Machine-learning estimates, not calculations

Mo2B (211) on a Pt2Si (112) substrate was studied in ML-predicted r2SCAN+rVV10, where its work of separation (WoS) equals 3.82 J m-2.
Fd-3m TiW(110) [bcc (110)] on Pbcn Mo2C(101) was studied in ML-predicted r2SCAN+rVV10, where its work of separation (WoS) equals 4.93 J m-2.